Machine-learning estimates, not calculations

hexagonal BN, defect pair of a S dopant on a N site and a Ta dopant on a B site / ML-estimated HSE06 hybrid DFT / pair binding energy (S$_\text{N}^{1+}$ + Ta$_\text{B}^{0}$ -> (S$_\text{N}$–Ta$_\text{B}$)$^{1+}$, energy cost of separating the pair) 1.05 eV
zinc-blende GaAs in F-43m, Be on Ga's site next to interstitial K / ML-HSE06 hybrid DFT / pair binding energy (p-type limit, E$_F$ = E$_v$, energy cost of separating the pair) 0.37 eV